Surrogate-model predictions

formula  method  remark  work of separation (WoS) [J m-2]
Cmcm TaB(001) on P6/mmm ZrB2(10-11)  ML-predicted r²SCAN+rVV10  -  7.14
orthorhombic Ni2Ge(001) deposited on hexagonal YGa2(0001)  ML-predicted r²SCAN+rVV10  -  3.58
cubic PtAl(111) deposited on 4H SiC(10-10)  ML-predicted r²SCAN+rVV10  this method failed a lab check: work of separation  3.37
CsCl-type NdCd(100) deposited on tetragonal Zr3Te(110)  ML-predicted r²SCAN+rVV10  -  2.8